ML-r2SCAN gives Al4Zn2Ca3 [#12] a color coordinate L* of 82.4.

ML-r2SCAN gives SrSeS2 [P-421m] a r2SCAN gap without SOC of 1.64 eV.

ML-r2SCAN gives Pt6Ni5Ti [#65] an abs((N_↑ − N_↓)/(N_↑ + N_↓)) at EF of 55.4 %.

ML-r2SCAN predicts that IrY4Te [#62] has an imaginary part of the interband dielectric function at 0.75 eV of 36.8.

ML-r2SCAN predicts that Sn2Ir2VNb [#6] has an energy of the next conduction band above the lowest one of 0.03 eV.

ML-r²SCAN+rVV10 predicts that CdBiO2I [#11] (at 300 K) has a lattice component of thermal diffusivity of 1.17 mm²/s.

ML-r²SCAN+rVV10 gives orthorhombic YAlO3(100) grown on monoclinic Cu2GeSe3(010) a shortest interatomic distance across the interface of 1.85 angstrom.

ML-r2SCAN predicts that Ir2NbAl [Fm-3m] has a root mean square (RMS) electron velocity on the Fermi surface of 3.80 ×10⁵ m/s.

ML-r²SCAN shifted to the HSE06 gap predicts that Be3MgK16Te3Se9 [#15] has an Abbe's number of 12.7.

ML-r2SCAN gives Li4Zr12As4Pd3 [#139] a transverse sound velocity of 2.69 km s⁻¹.

ML-r²SCAN shifted to the HSE06 gap gives BaAg2HfO4 [I222] an ideal solar cell efficiency η (thickness L = 0.5 μm, direct absorption) of 2.0 %.

ML-r2SCAN predicts that PtBaTeO6 [#149] has a mdh* of 11.6 m₀.

ML-r2SCAN gives KHF2 [#58] (at 300 K) a heat-capacity-weighted anharmonic linewidth (% of frequency) of 6.48.

ML-r²SCAN+U and HSE06 predicts that TaCrMg2O6 [#225] has an electronic polarisability of 12.9 Å³ per formula unit.

ML-r²SCAN+rVV10 gives YMg3HgBiSe7 [P1] a predicted band-gap deformation potential dE_g/d ln V of 0.42 eV.

ML-r2SCAN gives InZn4Rh5 [#123] (remark: probably metallic, and in good metals electrons carry most of the heat) a minimum lattice thermal conductivity κ_min of 1.05 W m⁻¹ K⁻¹.

ML-r2SCAN gives LaBiS3 [R-3] a highest infrared-active longitudinal optical mode frequency of 297 cm-1.

ML-r2SCAN gives ZnAu3Sr2Ge4 [#115] a reflectivity at 633 nm of 48.6 %.

ML-r2SCAN predicts that Zn3GeSi2O9 [P-1] has a conduction-band Fröhlich electron–phonon coupling constant of 1.91.

ML-r2SCAN gives GaGd3O6 [#36] a widest phononic band gap of 23 cm-1.

ML-r2SCAN predicts that Zn2InO2(AsO4) [C2/c] has a ∂Eg/∂p of 25 meV/GPa.

ML-r²SCAN+rVV10 and r²SCAN predicts that AlLiGeTe4 [#216] has a largest piezoelectric energy harvesting (PEH) figure of merit of 0.11 GPa.

ML-r2SCAN predicts that Sc2CrSiRh2Au3 [#160] has a mean sound velocity vm of 2.33 km s⁻¹.

ML-r²SCAN+rVV10 predicts that hexagonal Pr(0001) grown on orthorhombic NdRhO3(001) has a shortest interatomic distance across the interface of 2.21 angstrom.

ML-r2SCAN predicts that Cu3GdRb10Te2O17 [#5] has an elastic stiffness C12 of 28 GPa.

ML-r2SCAN predicts that Pd9Zn15Mg2Dy4 [#72] has a hyperbolic spectral bandwidth Δ(ħω) of 0.000 eV.

ML-r2SCAN predicts that ZnTe2O6 [P42/mnm] has an in-plane (ab) electron effective mass of 0.75 m₀.

ML-r²SCAN+rVV10 shifted to the HSE06 gap gives ScBiS3 [#160] a refractive index nc at 589 nm of 3.20.

ML-r2SCAN predicts that Pd3La2H [#194] has a cohesive energy including spin-orbit coupling of 4.53 eV per atom.

ML-r²SCAN shifted to the HSE06 gap predicts that CdSrO2 [#123] has an Abbe's number of 15.6.

ML-r2SCAN predicts that Zn3Be [#194] has a specific heat cv at 298 K of 0.445 J g⁻¹ K⁻¹.

ML-r²SCAN+U+rVV10 predicts that Co4H6BrClO6 [#11] has a largest local spin moment inside an integration sphere of 2.57 μ_B.